Estimated by a model fitted to DFT

Within ML-r2SCAN+rVV10, I4/mmm TiGa3(001) on R-3m CdCN2(01-12) (remark: this method failed a lab check: work of separation) is found to have a work of interfacial separation of 1.35 J/m2.